Learned estimates of DFT results for real and hypothetical materials:

We ran ML-r2SCAN+rVV10 on C15Co15ClO6 (No. 4) and found that its enthalpy of formation is -0.16 eV/atom. We ran ML-HSE06 + SOC on the interface of In0.5Al0.0625Ga0.4375As with In0.4375Al0.5625As0.375P0.625 on InP(001) (remark: this method failed a lab check) and found that its valence band offset ΔEv (positive if lower in In0.4375Al0.5625As0.375P0.625) is 0.40 eV. We ran ML-r2SCAN+rVV10 on La2FeCuAsPdI3 (No. 119) and found that its bulk modulus is 36.3 GPa. When V_Ga^× in GaRu2B2 (No. 65) (Ga-rich regime) is calculated with ML-r2SCAN meta-GGA, the defect formation enthalpy ΔHf is 0.36 eV. We ran ML-r2SCAN meta-GGA on Pt and Hf on each other's sites in MgHf2Pt3 (Imma) (charge: 0) and found that its total energy change on exchanging the positions of two nearby atoms is 2.13 eV. We ran ML-r2SCAN+rVV10 with HSE06 band edges on Sc(0001) on top of HfGeO4(001) and found that its ΦBn is 1.54 eV. We ran ML-r2SCAN on a learned potential's paths on Rb vacancy migration in PaRbCs2O4 (No. 10) (ion charge: 3, path: the easiest) and found that its migration energy is 0.67 eV. When ScInBa4O8 (No. 65) is calculated with ML-r2SCAN and HSE06, the static dielectric constant is 21.3. When cubic ZnS(110) grown on cubic BaF2(110) is calculated with ML-r2SCAN+rVV10 (remark: this method failed a lab check), the W_sep is 0.63 J/m². We ran ML-r2SCAN meta-GGA on Ag2Ni3Mn3FeGeV2O24P4 (No. 5) and found that its bulk modulus is 121 GPa. We ran ML-r2SCAN+rVV10 with HSE06 band edges on orthorhombic GaO2H(100)/tetragonal CuInS2(110) and found that its valence band offset ΔEv (positive if lower in CuInS2) is -3.46 eV. We ran ML-r2SCAN meta-GGA on Hf2B (I4/mcm) and found that its shear modulus G is 91 GPa.